# Learned estimates of DFT results for possibly hypothetical materials (not calculations)

Calculations on NdSF(001) on Rh₂O₃(100) with ML-r²SCAN+rVV10 with HSE06 band edges (remark: 4f levels left out) yield an Ev(NdSF) - Ev(Rh₂O₃) of -0.61 eV. With ML-r²SCAN+rVV10 with HSE06 band edges, we obtain for ZnO(101̄0) on TiO₂(101) [I4₁/amd] an Ev(ZnO) - Ev(TiO₂) of 1.03 eV. With ML-hybrid DFT (HSE06), we obtain for SrLa2Bi3 (P-3m1) a predicted band gap Eg of 0.00 eV. Calculations on substitutional Au on the In site in In₃PN₄ (No. 173) (under the most favorable growth conditions for the defect) with ML-r²SCAN with HSE06 band edges (remark: further charges may be stable) yield a defect formation energy with EF halfway between the VBM and CBM of 2.58 eV. With ML-r²SCAN+rVV10, we obtain for Ba(110) on VB(111) (CrB structure) (remark: this method failed a lab check) a work of separation W_sep of 2.03 J/m^2. With ML-DFT (r2SCAN), we obtain for AlGaN₂(0001) contacted by IrO₂ a specific interfacial energy of -2.62 J/m^2. With ML-DFT (r2SCAN), we obtain for amorphous Ti₀.₄₁Zr₀.₃₉La₀.₂O₁.₉ (remark: a learned potential made the glass) a DC dielectric constant of 25.6. Calculations on Ca2Cu3AuGe4 (I422) with ML-DFT (r2SCAN) yield a ħω_p of 5.37 eV.